ML-r2SCAN gives LaThSnGeAs2 [P6_3/mmc] a vibrational free energy at 50 K of 21 meV per atom.

ML-r²SCAN+rVV10 predicts that Ba4Sc2Mn2Te3O8 [R3] has a vibrational free energy at 50 K of 44 meV per atom.

ML-r²SCAN+rVV10 gives Cu2GeTe3 [Imm2] a vibrational free energy at 50 K of 23 meV per atom.

ML-r2SCAN gives RbH3Cl4 [R-3c] a vibrational free energy at 50 K of 100 meV per atom.

ML-r2SCAN predicts that Ga7AlBi8 [P4_2/mmc] has a vibrational free energy at 50 K of 17 meV per atom.

ML-r2SCAN predicts that Y4MnSSe6 [P6_3mc] has a vibrational free energy at 50 K of 25 meV per atom.

ML-r²SCAN+U gives BaCrF5 [C2/c] a vibrational free energy at 50 K of 48 meV per atom.

ML-r2SCAN gives Sr2Ru7O18 [P-1] a vibrational free energy at 50 K of 69 meV per atom.

ML-r2SCAN gives Ba2SmAlO5 [P2_1] a vibrational free energy at 50 K of 54 meV per atom.

ML-r2SCAN gives Sr3Sb14 [P2_1/c] a vibrational free energy at 50 K of 15 meV per atom.

ML-r²SCAN+U predicts that AgAuF6 [P-1] has a vibrational free energy at 50 K of 47 meV per atom.

ML-r²SCAN+rVV10 gives LaBiIn2Te4 [P2/m] a vibrational free energy at 50 K of 11 meV per atom.

ML-r²SCAN+rVV10 gives Ca3Te3RuPt2Au3 [P2_12_12_1] a vibrational free energy at 50 K of 20 meV per atom.

ML-r²SCAN+U predicts that Na4La3Fe5WO17 [P-1] has a vibrational free energy at 50 K of 57 meV per atom.

ML-r²SCAN+rVV10 predicts that Mg2SeS [P-6m2] has a vibrational free energy at 50 K of 38 meV per atom.

ML-r²SCAN+rVV10 gives CaSb2F12 [P-1] a vibrational free energy at 50 K of 56 meV per atom.